{"formula": "AgKS", "sg": "Cmcm", "xc": "ML-r2SCAN+rVV10 and r2SCAN", "highest infrared intensity among the vibrational modes [km/mol]": 141}
{"formula": "H3BO3", "sg": "P32", "xc": "ML-r2SCAN+rVV10", "predicted direct gap E_g^dir [eV]": 7.20}
{"formula": "VYRbCl6", "sg": "P-31c", "xc": "ML-r2SCAN+U+rVV10 shifted to the HSE06 gap", "predicted onset–gap separation (E_onset − E_gap) [eV]": 0.075}
{"formula": "Zn2RhSn5", "sg": "Cmcm", "xc": "ML-r2SCAN+rVV10", "D(E_F) with spin-orbit interaction [per eV per atom]": 0.359}
{"formula": "glassy hafnium silicon oxynitride (Si/(Hf+Si) = 0.36, N/(N+O) = 0.17)", "xc": "ML-r2SCAN with HSE06's shift", "remark": "a learned potential made the glass; this method failed a lab check", "n (λ = 633 nm)": 2.000}
{"formula": "LaBO3", "sg": "P-1", "xc": "ML-r2SCAN", "m*_DOS,h [m_e]": 4.1}
{"formula": "MnCoBi2O6", "sg": "P21/c", "case": "at 300 kelvin", "xc": "ML-r2SCAN+U", "frequency at which the normalised accumulated lattice thermal conductivity reaches 90% [1/cm]": 237}
{"formula": "Sc2Ag2Au3", "sg": "C2/m", "xc": "ML-r2SCAN", "visible light transmittance of a 10 nm film [%]": 28.0}
{"formula": "Au2BaGeSe4", "sg": "I222", "xc": "ML-r2SCAN+rVV10", "vibrational free energy F_vib at T = 100 K [meV per atom]": 13.0}
{"formula": "ZnBaSr", "sg": "C2/m", "xc": "ML-r2SCAN", "reflectance at 450 nm [%]": 49.4}
{"formula": "Ag2MgLa8", "sg": "C2/m", "xc": "ML-r2SCAN", "Fermi-level density of states [per eV per atom]": 1.01}
{"formula": "film of Pd(111) on CaTiO3(100)", "xc": "ML-r2SCAN+rVV10", "metal–substrate distance [Å]": 1.97}
{"formula": "C6H9N5O4", "sg": "P-1", "xc": "ML-HSE06", "normal-incidence reflectance below the band gap": 0.0599}
{"formula": "Ga4IrMnLa2", "sg": "Amm2", "xc": "ML-r2SCAN", "visible light transmittance of a 10 nm film [%]": 24.2}
{"formula": "ZnMnHf", "sg": "Cmcm", "xc": "ML-r2SCAN", "imaginary part of the interband dielectric function at 1 eV": 37.3}
{"formula": "V2AlBiO8", "sg": "P-1", "xc": "ML-r2SCAN", "transverse elastic wave velocity v_t [km/s]": 3.18}